Neural-network predictions for real and hypothetical materials (not simulated directly)

ML-HSE06+SOC predicts that the Al0.8125Ga0.1875P0.75Sb0.25/AlxGa1−xAs (x = 0.9375) heterojunction grown on AlP0.6875Sb0.3125(001) (remark: this method failed a lab check) has a valence band offset ΔEv (positive if lower in Al0.9375Ga0.0625As) of 0.27 eV.